Wherever a method is named below, the value is a machine-learned estimate of what it would give, not a calculation or measurement. Some random noise has been added.

The estimated DFT (r2SCAN) result for the segregation energy (best interface site versus semiconductor bulk, negative values favour pile-up) of Zn on the Ge sublattice sitting between the NiGa film and the Ge(001) surface (remark: an idealized interface) is about -0.8 eV.
Applied to the Ca5Ge3 (relaxed from COD 1525750)/Si(001) interface with substitutional Se (remark: an idealized interface), estimated DFT (r2SCAN) gives the segregation energy (best interface site versus semiconductor bulk, negative values favour pile-up) as about -2.9 eV.
The estimated DFT (r2SCAN) segregation energy for one Mn atom in an interstitial position at the boundary between Ge(001) and a film of amorphous Zr0.8Sc0.2O1.9 (remark: an idealized interface; a learned potential made the glass) is -1.2 eV.
Checked the estimated DFT (r2SCAN) dopant segregation energy for interstitial Hf at the interface between amorphous HfO2 and Si(001) (remark: an idealized interface; a learned potential made the glass) and got -2.3 eV.
In the estimated DFT (r2SCAN) description of a single Nb interstitial sitting between the TiPdGe (relaxed from COD 8102974) film and the Si(001) surface (remark: an idealized interface), the dopant segregation energy (positive if the dopant prefers the semiconductor interior to every interface site) is -1.8 eV.
For reference, the estimated DFT (r2SCAN) interface segregation energy (referenced to the dopant inside the semiconductor, negative if the best interface site attracts it) for a single Cu interstitial at the junction of Ru (hcp) and Si(110) (remark: an idealized interface) is about -1.99 eV.
Within estimated DFT (r2SCAN), the dopant segregation energy (best interface site relative to the semiconductor interior, negative if the interface is preferred) for the Pt interstitial at the interface of Si(001) with an overlayer of ScPt3 (remark: an idealized interface) comes to -2.1 eV.
The estimated DFT (r2SCAN) number for the bulk-to-interface segregation energy of the Ge-on-Si substitution at the interface between CoSi (FeSi type) and Si(111) (remark: an idealized interface) is about 0.2 eV.
Result for interstitial O at the interface of HfRh3 on Si(110) (remark: an idealized interface), estimated DFT (r2SCAN) level, segregation energy per atom (most stable interface position minus a position inside the semiconductor): about -1.4 eV.
For a system consisting of Ta at an interstitial site at the buried interface of Ca-covered Si(111) (remark: an idealized interface), the estimated DFT (r2SCAN) interface segregation energy (referenced to the dopant inside the semiconductor, negative if the best interface site attracts it) is -1.72 eV.
Here the interface segregation energy (lowest-energy interface site minus semiconductor bulk site) for substitutional Ge at the plane of contact between LaIr5 and Si(111) (remark: an idealized interface) is given by estimated DFT (r2SCAN) as -0.52 eV.
Within estimated DFT (r2SCAN), the dopant segregation energy (positive if the dopant prefers the semiconductor interior to every interface site) for the Sc3RuC4 (relaxed from COD 4302610)/Si(110) heterointerface hosting Zn occupying one Si site (remark: an idealized interface) comes to -1.38 eV.
At the estimated DFT (r2SCAN) level, the segregation energy (minimum dopant energy over interface sites minus its energy within the semiconductor) for one Co atom in an interstitial position at the buried interface of Zn-covered Si(001) (remark: an idealized interface) is about -1.62 eV.
Estimated segregation energy (final minus initial energy as the dopant leaves the semiconductor interior for the best interface site) for interstitial Co at the plane of contact between Mo3Si (A15) and Ge(001) (remark: an idealized interface) (estimated DFT (r2SCAN)): -2.6 eV.
In the case of an extra Zr atom between lattice sites sitting between the RhGa film and the Si(111) surface (remark: an idealized interface), the interfacial dopant segregation energy from estimated DFT (r2SCAN) is -3.2 eV.
Entry for an interstitial Co atom located at the Ge(111)/Ta5Sb4 boundary (remark: an idealized interface): estimated DFT (r2SCAN) interfacial segregation energy (energy at the preferred interface site, taking the semiconductor interior as zero) = -2.31 eV.
